formula & symmetry & case & functional & remark & result \\
\hline
Zn$_{0.5625}$Cd$_{0.25}$Mg$_{0.1875}$Te/Al$_{x}$Ga$_{1-x}$Sb (x = 0.1875) heterojunction on GaSb(001) & - & - & ML-HSE06 + spin-orbit coupling & this method failed a lab check & E$_{c}$(second layer) - E$_{c}$(first layer) -0.33 eV \\
Sc$_{5}$Si$_{3}$/β-Ga$_{2}$O$_{3}$(010) contact & - & - & ML-r²SCAN with HSE06 band edges & this method failed a lab check & φ$_{Bn}$ 0.06 eV \\
In$_{x}$Ga$_{1-x}$As (x = 0.4375)/In$_{0.125}$Al$_{0.375}$Ga$_{0.5}$As heterojunction on GaAs(001) & - & - & ML-HSE06 + spin-orbit coupling & this method failed a lab check & E$_{v}$(first layer) - E$_{v}$(second layer) 0.31 eV \\
Ba3Al6Si2O16 & P1 & - & ML-r2SCAN meta-GGA & - & effective mass of holes 10.7 mₑ \\
Al$_{0.8125}$Ga$_{0.1875}$As$_{0.25}$Sb$_{0.75}$/Al$_{0.0625}$Ga$_{0.9375}$As$_{0.1875}$Sb$_{0.8125}$ heterojunction on GaAs(001) & - & - & ML-HSE06 + spin-orbit coupling & this method failed a lab check & E$_{v}$(first layer) - E$_{v}$(second layer) -0.40 eV \\
CaZr$_{x}$Ti$_{1-x}$O$_{3}$ (x = 0.75)/LaScO$_{3}$ heterojunction on Ba$_{0.5}$Pb$_{0.5}$HfO$_{3}$(001) & - & - & an ML model of a dielectric-dependent hybrid + spin-orbit coupling & this method failed a lab check & E$_{c}$(second layer) - E$_{c}$(first layer) 1.56 eV \\
HfW/amorphous SiO$_{2}$ interface & - & - & ML-r2SCAN meta-GGA & a learned potential made the glass & work of separation W$_{sep}$ without relaxation 3.05 J/m2 \\
Na4YPu3S8 & R-3m & (10-10) surface, from the bulk band edges & ML-HSE06 hybrid DFT & - & E$_{vac}$ − E$_{VBM}$ 4.89 eV \\
Y2O2S & P-3m1 & interstitial H, in the growth that favours it most & ML-r²SCAN with HSE06 band edges & further charges may be stable & ΔH$_{f}$ (E$_{F}$ = E$_{VBM}$ + E$_{g}$/2) 1.66 eV \\
BVO & P2$_{1}$/c, No. 14 & $\mathrm{F_{O}}$, growth conditions most conducive to defect formation & ML-r²SCAN with HSE06 band edges & further charges may be stable & ΔH$_{f}$ (E$_{F}$ = E$_{VBM}$ + E$_{g}$/2) -0.22 eV \\
Nb3Os on GaSb(001) & - & - & ML-r²SCAN with HSE06 band edges & this method failed a lab check & φ$_{Bn}$ 0.42 eV \\
P4/nmm PrSF(001)/R3m MoS$_{2}$(0001) heterojunction & - & - & ML-r²SCAN+rVV10 with HSE06 band edges & 4f levels left out & E$_{v}$(film) - E$_{v}$(substrate) -1.32 eV \\